{"formula": "Ca1 Cs1 P1 S4", "sg": "P2₁/m, #11", "xc": "ML-r2SCAN+rVV10", "hydrostatic bulk modulus [GPa]": 21}
{"formula": "Ba1 Ge2 Hf4 Te5", "sg": "Fm-3m, #225", "xc": "ML-r2SCAN+rVV10", "hydrostatic bulk modulus [GPa]": 61}
{"formula": "Co3 O5 Sr1", "sg": "P2₁/m, #11", "xc": "ML-r2SCAN+U", "hydrostatic bulk modulus [GPa]": 154}
{"formula": "Cr1 Mg3 N3", "sg": "P6₃/m, #176", "xc": "ML-DFT (r2SCAN)", "hydrostatic bulk modulus [GPa]": 105}
{"formula": "Nb2 Ni1 S6", "sg": "C2/m, #12", "xc": "ML-r2SCAN+rVV10", "hydrostatic bulk modulus [GPa]": 33}
{"formula": "O6 Pt1 Re3", "sg": "Cmmm, #65", "xc": "ML-DFT (r2SCAN)", "hydrostatic bulk modulus [GPa]": 246}
{"formula": "Al3 Au4 Mg1", "sg": "R-3m, #166", "xc": "ML-DFT (r2SCAN)", "hydrostatic bulk modulus [GPa]": 117}
{"formula": "K2 S3", "sg": "C2/m, #12", "xc": "ML-DFT (r2SCAN)", "hydrostatic bulk modulus [GPa]": 18}